# ML estimates for materials that may not exist

Crystal & Space group & System & Theory & Result \\
\hline
Rb2CrS3 & C2/m & at 300 K & ML-r²SCAN+rVV10 & lattice thermal conductivity κ$_{l}$ in the absence of isotopic disorder 0.74 W/(m·K) \\
orthorhombic Rh$_{6}$Ga$_{5}$Sn (010) & Cmmm & - & ML-r2SCAN meta-GGA & work function φ 4.75 eV \\
Ti5Mo2Ga2C6 & R-3m & (0001) surface & ML-r2SCAN meta-GGA & hydrogen adsorption energy calculated with the r²SCAN functional -0.33 eV \\
monoclinic Fe$_{3}$Pd$_{4}$ (31$\bar{1}$) & C2/m & - & ML-RPBE & work function φ 4.52 eV \\